- NiPtS4 (P2/m): ML-r2SCAN+rVV10 mean phonon frequency 257 cm-1